Rough figures, taken from calculations and perturbed at random

- anatase TiO2 (space group No. 141), Ru(i) diffusion, charge state +2: approximate DFT-r2SCAN Em (3D) 1.93 eV